Within ML-r²SCAN, apatite-type Ba₁₀(PO₄)₆S is found to have an orientation-averaged linear expansion coefficient α(300 K) of 13 ×10⁻⁶ K⁻¹.

amorphous As30Ga5Ge5Se60 was studied in ML-r²SCAN+D3 (remark: a learned potential made the glass), where its formation energy per atom equals -0.1 eV atom⁻¹.

Sr₃Cu₂Sn (space group Cmmm, No. 65) was studied in ML-r²SCAN, where its modulus of rigidity (G) equals 20 GPa.

CaLa₄Zn (space group P4/mmm, No. 123) was studied in ML-r²SCAN, where its free-carrier plasma frequency equals 2.7 eV.

CaAg2Al2 (space group P4/nmm) was studied in ML-r²SCAN, where its modulus of rigidity (G) equals 21 GPa.

ZnPbSb2 (space group I-42d) was studied in ML-r²SCAN+rVV10, where its predicted energy gap equals 0.0 eV.

Within ML-HSEsol, Li4CdPtS4 (space group C2/m) (remark: without LO-TO splitting) is found to have a top zone-centre optical mode of 451 cm⁻¹.

Within ML-r²SCAN, quasi-harmonic to first order, Dy₄TlSe₂ (space group Cmcm, No. 63) is found to have a mean linear thermal expansion coefficient at room temperature from r2SCAN of 12 ×10⁻⁶ K⁻¹.

the MgNb₁₂Al₈Cu(121) surface (space group P-1, No. 2) was studied in ML-r²SCAN, where its E_vac − E_F equals 4.3 eV.

a-Sb-Te-Ge (42 at.% Te and 12 at.% Ge, balance Sb) was studied in ML-r²SCAN with HSE06's shift (remark: a learned potential made the glass; this method failed a lab check), where its predicted Tauc gap equals 0.4 eV.

Within ML-r²SCAN, a crystalline AuTc/HfSiO₄ stack (remark: a learned potential made the glass) is found to have an unrelaxed work of separation of 0.7 J/m².

Within ML-r²SCAN+U, KZrCl₄ (space group C2/c, No. 15) is found to have a CBM effective mass of 6 m₀.

Within ML-HSE06 with spin–orbit coupling, Ge/In0.25Al0.375Ga0.375As on GaAs(001) (remark: this method failed a lab check) is found to have a conduction-band offset (In₀.₂₅Al₀.₃₇₅Ga₀.₃₇₅As minus Ge) of 0.1 eV.

Within ML-r²SCAN+rVV10 with HSE06 band edges, the WSi₂ (110)/ZrNCl monolayer junction (remark: this method failed a lab check) is found to have an electron Schottky barrier of 0.1 eV.

Cu₃V₈O₂₄ (space group P-1, No. 2) was studied in ML-r²SCAN+U, where its modulus of rigidity (G) equals 33 GPa.

Fe5Si3 on Si(111), with segregated Al was studied in ML-r²SCAN, where its specific interface energy γ_i equals 1.2 J/m².